# Neural-network predictions for known or invented materials

Calculations on the interface of Ga0.25Al0.75N with Mg0.0625Cd0.125Zn0.8125O, pseudomorphic on Al0.25Ga0.75N(0001) with ML-HSE06+SOC (remark: this method failed a lab check) yield a ΔEv (Al0.75Ga0.25N relative to Mg0.0625Cd0.125Zn0.8125O) of -0.59 eV.
Calculations on Si0.84375Ge0.15625/Si0.1875Ge0.8125 on InP(001) with ML-HSE06+SOC (remark: this method failed a lab check) yield a ΔEv (Si0.84375Ge0.15625 relative to Si0.1875Ge0.8125) of -0.33 eV.
Calculations on the interface of In0.5625Al0.1875Ga0.25As with InAs, pseudomorphic on InP(110) with ML-HSE06+SOC (remark: this method failed a lab check) yield a ΔEv (In0.5625Al0.1875Ga0.25As relative to InAs) of -0.28 eV.
With ML-HSE06+SOC, we obtain for the interface of Al0.875Ga0.125P0.6875Sb0.3125 with Si, pseudomorphic on Ge(001) (remark: this method failed a lab check) a ΔEv (Al0.875Ga0.125P0.6875Sb0.3125 relative to Si) of -0.08 eV.
Calculations on In0.6875Al0.3125As/In0.625Al0.375P on In0.75Al0.25As(110) with ML-HSE06+SOC (remark: this method failed a lab check) yield a ΔEv (In0.6875Al0.3125As relative to In0.625Al0.375P) of 0.28 eV.
With ML-HSE06+SOC, we obtain for the interface of Ga0.9375Al0.0625As with Al0.25Ga0.75P0.6875Sb0.3125, pseudomorphic on InP(001) (remark: this method failed a lab check) a ΔEv (Al0.0625Ga0.9375As relative to Al0.25Ga0.75P0.6875Sb0.3125) of -0.03 eV.
With ML-HSE06+SOC, we obtain for the interface of Sn0.03125Ge0.96875 with AlP0.4375As0.5625, pseudomorphic on GaAs(001) (remark: this method failed a lab check) a ΔEv (Ge0.96875Sn0.03125 relative to AlAs0.5625P0.4375) of 1.45 eV.
Calculations on Al0.5625Ga0.4375P/AlAs0.625P0.375 on GaP(001) with ML-HSE06+SOC (remark: this method failed a lab check) yield a ΔEv (Al0.5625Ga0.4375P relative to AlAs0.625P0.375) of -0.23 eV.
Calculations on AlAs0.3125P0.6875/ZnS0.25Se0.75 on GaAs(001) with ML-HSE06+SOC (remark: this method failed a lab check) yield a ΔEv (AlAs0.3125P0.6875 relative to ZnS0.25Se0.75) of 0.31 eV.
With ML-HSE06+SOC, we obtain for the interface of In0.8125Al0.1875As0.875Sb0.125 with In0.4375Al0.0625Ga0.5As, pseudomorphic on In0.9625Ga0.0375P(001) (remark: this method failed a lab check) a ΔEv (In0.8125Al0.1875As0.875Sb0.125 relative to In0.4375Al0.0625Ga0.5As) of 0.22 eV.
With ML-HSE06+SOC, we obtain for the interface of In0.375Ga0.625P0.3125Sb0.6875 with Al0.0625Ga0.9375As0.0625Sb0.9375, pseudomorphic on GaSb(001) (remark: this method failed a lab check) a ΔEv (In0.375Ga0.625P0.3125Sb0.6875 relative to Al0.0625Ga0.9375As0.0625Sb0.9375) of -0.10 eV.
Calculations on the interface of Cd0.4375Zn0.5625Se with InP, pseudomorphic on Zn0.625Cd0.375Se(001) with ML-HSE06+SOC (remark: this method failed a lab check) yield a ΔEv (Zn0.5625Cd0.4375Se relative to InP) of -0.39 eV.
With ML-HSE06+SOC, we obtain for GaAs/In0.6875Ga0.3125P on In0.625Al0.375As(001) (remark: this method failed a lab check) a ΔEv (GaAs relative to In0.6875Ga0.3125P) of 0.47 eV.
Calculations on the interface of AlSb0.1875As0.8125 with In0.1875Al0.75Ga0.0625As, pseudomorphic on GaAs(001) with ML-HSE06+SOC (remark: this method failed a lab check) yield a ΔEv (AlAs0.8125Sb0.1875 relative to In0.1875Al0.75Ga0.0625As) of 0.18 eV.
With ML-HSE06+SOC, we obtain for the interface of In0.5Al0.3125Ga0.1875As with Al0.25In0.75As, pseudomorphic on GaAs(001) (remark: this method failed a lab check) a ΔEv (In0.5Al0.3125Ga0.1875As relative to In0.75Al0.25As) of -0.12 eV.
Calculations on the interface of Al0.5Ga0.5As0.625Sb0.375 with InP, pseudomorphic on In0.625Al0.375As(001) with ML-HSE06+SOC (remark: this method failed a lab check) yield a ΔEv (Al0.5Ga0.5As0.625Sb0.375 relative to InP) of 0.57 eV.